Machine-learning estimates, not calculations

ML-predicted r2SCAN+rVV10 predicts that Pm-3m BaMoO3(100) on Fm-3m CaTe(100) (remark: this method failed a lab check: work of separation) has an ideal work of separation (W_sep) of 0.9 J/m^2. ML-predicted r2SCAN+rVV10 predicts that P63/m Nb3Se4(10-10) on Fm-3m LaH2(111) has an ideal work of separation (W_sep) of 1.4 J/m^2. ML-predicted r2SCAN+rVV10 predicts that Cmcm YSi(111) on Cmcm ZrSi2(010) has an ideal work of separation (W_sep) of 2.4 J/m^2. ML-predicted r2SCAN+rVV10 gives C2/m NbSb2(10-1) on P41212 TeO2(100) (remark: this method failed a lab check: work of separation) an ideal work of separation (W_sep) of 0.4 J/m^2. ML-predicted r2SCAN+rVV10 predicts that hexagonal Ta2AlC(0001) covered by CsCl-type HoMg(110) has an ideal work of separation (W_sep) of 3.3 J/m^2. ML-predicted r2SCAN+rVV10 predicts that hexagonal MgTe(10-10) covered by cubic BaS(100) has an ideal work of separation (W_sep) of 0.6 J/m^2. ML-predicted r2SCAN+rVV10 predicts that Pm-3m YPd3(110) on I-4 ZnGa2Te4(100) (remark: this method failed a lab check: work of separation) has an ideal work of separation (W_sep) of 1.8 J/m^2. ML-predicted r2SCAN+rVV10 predicts that I4/mcm Mo2B(101) on F-43m BN(100) (remark: this method failed a lab check: work of separation) has an ideal work of separation (W_sep) of 4.3 J/m^2. ML-predicted r2SCAN+rVV10 gives cubic K2O(110) covered by bct In(110) (remark: this method failed a lab check: work of separation) an ideal work of separation (W_sep) of 0.9 J/m^2. ML-predicted r2SCAN+rVV10 predicts that cubic NaCl(110) covered by rhombohedral SmSI(0001) has an ideal work of separation (W_sep) of 0.2 J/m^2. ML-predicted r2SCAN+rVV10 gives orthorhombic Sr2Sn(101) covered by tetragonal Bi2O2Se(112) an ideal work of separation (W_sep) of 2 J/m^2. ML-predicted r2SCAN+rVV10 gives I4/mmm Gd2BiO2(001) on Pnma Sb2S3(100) (remark: this method failed a lab check: work of separation) an ideal work of separation (W_sep) of 2.5 J/m^2. ML-predicted r2SCAN+rVV10 predicts that cubic CoSi2(110) covered by tetragonal TiAlN2(001) [rock salt (100)] has an ideal work of separation (W_sep) of 2.5 J/m^2. ML-predicted r2SCAN+rVV10 predicts that tetragonal ThOTe(001) covered by cubic ScS(100) (remark: this method failed a lab check: work of separation) has an ideal work of separation (W_sep) of 0.5 J/m^2. ML-predicted r2SCAN+rVV10 gives Pm-3m ScF3(110) on P21/c Ba3As14(010) an ideal work of separation (W_sep) of 0.7 J/m^2. ML-predicted r2SCAN+rVV10 predicts that cubic Cu3Au(111) covered by trigonal Ti3O(0001) has an ideal work of separation (W_sep) of 4 J/m^2.